Estimates for ideal, clean interfaces

{"formula": "Pm-3m MgPd(111) on I41/amd Mo2N(100)", "xc": "surrogate r²SCAN+rVV10", "ideal work of separation [J m⁻²]": 3.12}
{"formula": "I4/mmm Mn2Au(110) on P63mc MoN(10-10)", "xc": "surrogate r²SCAN+rVV10", "ideal work of separation [J m⁻²]": 2.87}
{"formula": "C2/m Y2Si2O7(010) on Cmcm CaSO4(001)", "xc": "surrogate r²SCAN+rVV10", "ideal work of separation [J m⁻²]": 0.73}
{"formula": "W(110)/TiSi(110) stack", "xc": "surrogate r²SCAN+rVV10", "remark": "this method has passed no lab check, and failed one on pairs that react", "ideal work of separation [J m⁻²]": 3.91}
{"formula": "Fd-3m LiGa(100) on F-43m InAs(100)", "xc": "surrogate r²SCAN+rVV10", "remark": "this method failed a lab check: work of separation", "ideal work of separation [J m⁻²]": 1.63}
{"formula": "Im-3m V(110) on I4/mmm TiH2(101)", "xc": "surrogate r²SCAN+rVV10", "ideal work of separation [J m⁻²]": 3.73}
{"formula": "I-42d ZnGeAs2(110) on Cc Ga2Se3(010)", "xc": "surrogate r²SCAN+rVV10", "ideal work of separation [J m⁻²]": 1.27}
{"formula": "P-62m Pd2Si(10-10) on Cmcm CaSO4(001)", "xc": "surrogate r²SCAN+rVV10", "remark": "this method failed a lab check: work of separation", "ideal work of separation [J m⁻²]": 0.41}
{"formula": "P-3m1 Ag2BaS2(0001) on Pna21 CdP2(100)", "xc": "surrogate r²SCAN+rVV10", "ideal work of separation [J m⁻²]": 0.77}
{"formula": "I-4 Cu2ZnSnSe4(100) on Amm2 KNbO3(100)", "xc": "surrogate r²SCAN+rVV10", "ideal work of separation [J m⁻²]": 0.34}
{"formula": "Im-3m Nb(110) on Pnma BaCO3(100)", "xc": "surrogate r²SCAN+rVV10", "remark": "this method failed a lab check: work of separation", "ideal work of separation [J m⁻²]": 0.99}
{"formula": "Ce(111)/Li2CO3(001) stack", "xc": "surrogate r²SCAN+rVV10", "remark": "this method failed a lab check: a work of adhesion's change between two substrates", "ideal work of separation [J m⁻²]": 0.54}
{"formula": "Ni(111) on Ni2B(101) (CuAl2 structure)", "xc": "surrogate r²SCAN+rVV10", "remark": "this method has passed no lab check, and failed one on pairs that react", "ideal work of separation [J m⁻²]": 4.22}
{"formula": "I4/mmm In(001) on Fm-3m KI(100)", "xc": "surrogate r²SCAN+rVV10", "remark": "this method failed a lab check: work of separation", "ideal work of separation [J m⁻²]": 0.28}
{"formula": "Pm-3m LuMg(100) on C2/m Gd3BiO3(100)", "xc": "surrogate r²SCAN+rVV10", "remark": "this method failed a lab check: work of separation", "ideal work of separation [J m⁻²]": 2.44}
{"formula": "C2/m AlNbO4(20-1) on P-3m1 Hf2N2S(01-11)", "xc": "surrogate r²SCAN+rVV10", "ideal work of separation [J m⁻²]": 1.23}
{"formula": "Pmn21 WTe2(001) on Pnna BiTaO4(010)", "xc": "surrogate r²SCAN+rVV10", "remark": "this method failed a lab check: work of separation", "ideal work of separation [J m⁻²]": 0.23}
{"formula": "P63/mmc La(0001) on Pm-3m TiIr3(111)", "xc": "surrogate r²SCAN+rVV10", "ideal work of separation [J m⁻²]": 3.74}
{"formula": "Cmcm Ca3VN3(010) on P63/mmc LiNbO2(0001)", "xc": "surrogate r²SCAN+rVV10", "ideal work of separation [J m⁻²]": 1.36}
{"formula": "Fd-3m NdPt2(110) on P63/mmc Os(0001)", "xc": "surrogate r²SCAN+rVV10", "ideal work of separation [J m⁻²]": 3.87}
{"formula": "P63/mmc Tm(0001) on I41/amd YVO4(100)", "xc": "surrogate r²SCAN+rVV10", "remark": "this method failed a lab check: work of separation", "ideal work of separation [J m⁻²]": 2.57}
{"formula": "Pm-3n W(100) on Pnma Ni2Si(001)", "xc": "surrogate r²SCAN+rVV10", "ideal work of separation [J m⁻²]": 5.12}
{"formula": "R-3m Ti5Al2C3(0001) on P-4m2 Si3Ge(112) [diamond structure (110)]", "xc": "surrogate r²SCAN+rVV10", "remark": "this method failed a lab check: work of separation", "ideal work of separation [J m⁻²]": 3.85}
{"formula": "Fd-3m HfMo2(100) on I-4m2 KGa3(112)", "xc": "surrogate r²SCAN+rVV10", "remark": "this method failed a lab check: work of separation", "ideal work of separation [J m⁻²]": 2.81}